Values estimated by a neural network for known or invented materials.

Sr7Si(BO3)6 [#148], point defect V_O by ML-HSE06 (remark: further charges may be stable) -> (1+/0) donor level above the valence band 3.54 eV
stannite-type CuZn2GaS4, point defect Fe_Zn by ML-HSE06 (remark: further charges may be stable) -> (1+/0) donor level above the valence band 0.29 eV
ordered Hg0.75Zn0.25S [#215], point defect H_i by ML-DD-RSH-CAM (remark: further charges may be stable) -> (1+/0) donor level above the valence band 1.30 eV
Sr3Ge2As4 [#15], point defect V_As by ML-HSE06 (remark: further charges may be stable) -> (1+/0) donor level above the valence band 1.24 eV